Estimates for ideal, clean interfaces

Q: What does ML-predicted r2SCAN+rVV10 give for Fm-3m HfN(100) on P-3m1 BaMg2As2(0001) (remark: this method failed a lab check: work of separation)?
A: The work of separation is 0.97 J/m².

Task: estimate the ML-predicted r2SCAN+rVV10 result for a C2/m NbAs2(20-1)/I4/mcm Zr2Si(001) stack.
Answer: work of separation 3.65 J/m²